* a-Ge–Te–S (21 at.% Ge, 42 at.% Te and 37 at.% S): ML-r2SCAN+rVV10 (remark: a learned potential made the glass) mean bond length 2.450 Å